Compound, Symmetry, Method, Remark, Result
amorphous Mg41Si29Al26La4 oxide, -, ML-r2SCAN meta-GGA, a learned potential made the glass, predicted band gap including tail states 4.13 eV
"a-SiO2-Ta2O5-Al2O3 (18 mol% Ta2O5 and 15.3 mol% Al2O3, balance SiO2)", -, ML-HSE06 hybrid DFT, a learned potential made the glass, predicted band gap including tail states 4.94 eV
K2Al4InGaS10, Pmmn, ML-r2SCAN meta-GGA, -, predicted energy gap 3.15 eV
Au3Al7(510) surface, No. 12, an ML model of the study of adsorption in HSE06+D4 (starting from r²SCAN's structures), -, E_ads(H) from HSE06+D4 -0.31 eV
Ba3SnGe3Se(211) surface, No. 62, ML-r2SCAN meta-GGA, -, ionization energy 3.23 eV
NbP(001) (I41md)/GaSb(110) (F-43m) stack, -, ML-r²SCAN+rVV10 with HSE06 band edges, this method failed a lab check, n-type barrier height 0.62 eV
Rh2TeS6, No. 12, ML-r²SCAN+rVV10, -, conduction-band effective mass 0.79 m₀
CaZrO3–CaHfO3 heterointerface on SrTiO3(001), -, an ML model of a dielectric-dependent hybrid with spin–orbit coupling, this method failed a lab check, Ec(CaHfO3) - Ec(CaZrO3) 0.56 eV